Machine-learning estimates, not calculations

Crystal, Symmetry, System, Theory, Remark, Result
α-Al2O3, -, Li at an interstitial site in the first coordination shell of Ag on the Al sublattice, ML-predicted HSE06, shallow levels aren't counted, energy of the 0/-1 transition above the valence band top 1.77 eV
cuprite (Cu2O), -, interstitial Co immediately neighbouring Sn on the Cu sublattice, surrogate HSE06, shallow levels aren't counted, E(+1/0) − E_VBM 1.14 eV
Si-I, -, nearest-neighbor pair of substitutional Pt on the Si sublattice and Ag at a Si site, ML-predicted HSE06, shallow levels aren't counted, ε(+1/0) above the valence band maximum 0.3 eV
"Hf0.5Zr0.5O2 in hafnia's polar orthorhombic form, with Hf and Zr in alternate (001) planes", -, Zn_Hf-Zn_Zr complex, ML-predicted HSE06, shallow levels aren't counted, +1/0 level relative to the VBM 0.52 eV
monoclinic HfO2, -, 1NN complex of an extra O atom between lattice sites with the La_Hf substitutional defect, surrogate HSE06, shallow levels aren't counted, position of the 0/-1 level above the VBM 1.26 eV
zinc-blende GaSb, -, Mo on the Ga sublattice adjacent to F occupying one Sb site, ML-estimated HSE06, shallow levels aren't counted, ε(+1/0) − E_V 0.38 eV
bulk hexagonal BN, -, Lu substituting for B and C at a site normally held by N on neighbouring sites, ML-estimated HSE06, shallow levels aren't counted, transition level above valence band (+2/+1) 0.26 eV
2H-AlN, -, Sn_Al-Co_i pair, surrogate HSE06, shallow levels aren't counted, position of the +2/+1 level above the VBM 3.55 eV
A-La2O3, -, Mg_La-V_O pair, estimated HSE06, shallow levels aren't counted, thermodynamic +1/0 level above the valence band 4.07 eV
rutile GeO2, -, C_O-Ca_Ge pair, estimated HSE06, shallow levels aren't counted, thermodynamic -1/-2 level above the valence band 3.17 eV
monoclinic Ga2O3, -, Li atom occupying a Ga site next to Ni on the Ga site, ML-estimated HSE06, shallow levels aren't counted, +1/0 ionization level above the VBM 1.07 eV
HfSiO4, I41/amd, Mg_Si substitution next to Si in place of one Hf atom, ML-predicted HSE06, shallow levels aren't counted, energy of the +1/0 transition above the valence band top 0.86 eV
α-quartz SiO2, -, Nb on the Si site beside Ge on the Si site, estimated HSE06, shallow levels aren't counted, -1/-2 charge-state transition energy above the VBM 7.68 eV
3C-GaP, -, Be_Ga substitutional defect directly beside F on the P sublattice, ML-predicted HSE06, shallow levels aren't counted, thermodynamic +1/0 level above the valence band 1.42 eV
wurtzite ZnO, -, first-neighbour pair formed by an interstitial Fe atom and Ga substituting for Zn, ML-HSE06, shallow levels aren't counted, thermodynamic charge transition level (+2/+1) from the valence band 1.95 eV
zinc-blende GaAs, -, Li on Ga's site next to interstitial H, ML-predicted HSE06, shallow levels aren't counted, location of ε(0/-1) above the valence band edge 0.02 eV
MgO, Fm-3m, nearest-neighbor pair of titanium at a magnesium site and substitutional indium on the magnesium sublattice, estimated HSE06, shallow levels aren't counted, 0/-1 ionization level above the VBM 6.46 eV
tungstenite (WS2), P63/mmc, Ba occupying one W site paired with a single Se atom replacing S at nearest-neighbour distance, surrogate HSE06, shallow levels aren't counted, transition level above valence band (-1/-2) 0.85 eV
bixbyite Sc2O3, -, Li_Sc-Cl_i pair, estimated HSE06, shallow levels aren't counted, position of the -2/-3 level above the VBM 4.65 eV
monoclinic ZrO2, P21/c, interstitial Cu with an extra F atom between lattice sites as its nearest neighbour, ML-HSE06, shallow levels aren't counted, ε(+2/+1) − E_V 1.03 eV
wurtzite BeO, -, F_O-Nb_Be pair, ML-estimated HSE06, shallow levels aren't counted, transition level above valence band (-3/-4) 9.2 eV
4H-SiC, -, Na_C-Si_C pair, surrogate HSE06, shallow levels aren't counted, location of ε(0/-1) above the valence band edge 1.64 eV
bixbyite In2O3, -, first-neighbour pair formed by Li occupying one In site and an empty In lattice site, ML-predicted HSE06, shallow levels aren't counted, position of the +1/0 level above the VBM 0.87 eV
InGaZnO4, P2/m, "Y at an In site beside W on the In site, an ordered alloy", surrogate HSE06, shallow levels aren't counted, +3/+2 level relative to the VBM 2.07 eV